A fitted model's guesses for possibly hypothetical materials

With ML-r²SCAN+rVV10, we obtain for amorphous hafnium silicon oxynitride (Hf0.93Si0.07O1.021N0.653) (remark: a learned potential made the glass) a density of 9.58 g cm⁻³. With ML-r²SCAN+rVV10, we obtain for amorphous Hf41Ti36Ta23 oxide (remark: a learned potential made the glass) a density of 7.23 g cm⁻³.